(11$\bar{1}$) BaNb$_2$O$_6$ surface [#15] by ML-r2SCAN => surface energy σ 0.72 J m⁻²
CaAl$_3$Zn$_2$GaBi$_3$ [#7] by ML-r2SCAN => estimated electronic band gap 0.00 eV
fluorite-type PrH$_2$ (111)/6H SiC (10$\bar{1}$0) by ML-r2SCAN+rVV10 with HSE06 band edges (remark: this method failed a lab check; 4f levels left out) => barrier height Φ$_{Bn}$ 1.49 eV
CaHf5O11 [Cmcm] by ML-r2SCAN => ε$_s$ 17.2